## CaMg₂Al₂ (space group #139)
ML-r²SCAN results
Young's modulus E: 59 GPa

## C₁₂H₁₅ClO₃ (space group #2)
ML-r2SCAN with spin–orbit coupling results
spin-splitting strength α in the conduction band: 0.000 eV Å